Provenance: each value below was estimated by a machine-learned model emulating the named method, and none was calculated or measured. Some random noise has been added.

Entry for the TiN(001)/rhombohedral perovskite-type LaAlO3(11-20) stack with O at a coverage of 1/4 ML between the layers (remark: this method failed a lab check: a work of adhesion's change between two substrates): surrogate r2SCAN+rVV10 work of separation = 2.6 J m-2.
Checked the surrogate HSE06 association energy (positive if bound) for neutral pair from neutral constituents for a pair made of platinum on the germanium site and fluorine on the germanium site (Pt_Ge–F_Ge) in zinc-blende SiGe (an ordered alloy) and got about 1.0 eV.
Entry for the interface between CuPd(110) and β-YF3-type YF3(001) containing 4.6e14 B atoms per square centimetre (remark: not checked against measurements): surrogate r2SCAN relaxed separation energy per unit area = about 0.78 J m-2.
Here the incremental interstitial binding energy for Cl at an interstitial site added to a vacant site bordered by one Sb in substitutional positions in diamond-cubic Ge (Fd-3m) (remark: all defects neutral) is given by surrogate HSE06 as 2.3 eV.
At the surrogate HSE06 level, the binding energy (positive if they attract) (between neutral defects) for an aluminum–hafnium defect pair (Al_{i}–Hf_{i}) in zinc blende SiGe (F-43m, an ordered alloy) is about 1.2 eV.
In the case of a Sr(Ge)-N(i) pair in diamond-cubic Ge, the complex binding energy (neutral pair from neutral constituents, energy released on pairing) from surrogate HSE06 is 1.7 eV.
Based on surrogate HSE06, the E_bind for neutral defects (energy cost of separating the pair) for a Ba-on-Ge substitution adjacent to F at an interstitial site in zinc-blende SiGe (F-43m, cubic, an ordered alloy) is estimated at 1.97 eV.
The table lists the surrogate HSE06 binding energy of the complex (neutral defects, isolated defects minus complex) for a Li–Li defect pair (Li$_{\mathrm{i}}$–Li$_{\mathrm{i}}$) in zinc-blende SiGe (atomically ordered alloy) as about 0.6 eV.
If you need the binding energy for neutral defects (energy cost of separating the pair) for the (Pd(Ge) + N(Ge)) complex in diamond-cubic germanium (Fd-3m, No. 227), surrogate HSE06 gives 1.61 eV.
Entry for a nearest-neighbor B_{Ge}–Ru_{Si} pair in zinc-blende Si0.5Ge0.5 (ordered alloy phase): surrogate HSE06 binding energy (neutral defects, energy cost of separating the pair) = about 0.3 eV.
Note on Pb(111) in contact with X1 oxyorthosilicate-type La2SiO5(100) across an interface containing 5.7 atoms/nm² of C (remark: this method failed a lab check: a work of adhesion's change between two substrates): relaxed separation work with surrogate r2SCAN+rVV10 is 0.50 J m-2.
The table lists the surrogate r2SCAN interfacial segregation energy (energy at the preferred interface site, taking the semiconductor interior as zero) for one Au atom in an interstitial position sitting between the a-Lu0.8Nb0.2O1.7 film and the Ge(001) surface (remark: an idealized interface; a learned potential made the glass) as -1.4 eV.
According to surrogate r2SCAN, the interface segregation energy for a single B atom replacing Si at the interface that Si(110) forms with Ir2Si (remark: an idealized interface) equals -0.6 eV.
The predicted trap binding energy (last interstitial only, all species neutral, positive if trapped) for Si containing interstitial Zn attached to the dopant-decorated vacancy S3V, using surrogate HSE06, is 2.6 eV.
The interfacial dopant segregation energy obtained with surrogate r2SCAN for As occupying one Si site at the interface of Lu5Si3 on Si(001) (remark: an idealized interface) is -1.12 eV.
Surrogate HSE06 | an yttrium–chromium defect pair (YGe–CrSi) in zinc-blende Si0.5Ge0.5 (an ordered alloy) | binding energy for neutral defects (energy cost of separating the pair) | 2.7 eV
For reference, the surrogate r2SCAN+rVV10 relaxed work of separation (impurity left on the energetically preferred surface) for Mg-terminated cubic perovskite-type KMgF3(001) coated with RuAl(110), with Cl at an areal density of 5.3 nm^-2 at the boundary (remark: this method failed a lab check: a work of adhesion's change between two substrates) is 0.4 J m-2.
